Calculated results with some random noise added

approximate HSE06 gives P migration by the interstitial mechanism in SiGe (F-43m) (ordered zinc-blende, charge +1) a migration energy (in all three dimensions) of 0.75 eV.

approximate HSE06 predicts that zinc replacing a gallium atom next to a vacancy on the oxygen site in crystalline InGaZnO4, with Ga and Zn ordered in rows has a binding energy (Fermi level at the conduction band's bottom) of 0.03 eV.

approximate HSE06 gives a hydrogen interstitial next to an extra, interstitial hydrogen atom in zinc-blende InP (F-43m) a E_B (neutral) of 2.5 eV.

approximate HSE06 predicts that As substituting for N in wurtzite AlN (remark: As_N can rearrange into a lower defect) has a +3/+2 level, VBM-referenced of 0.47 eV.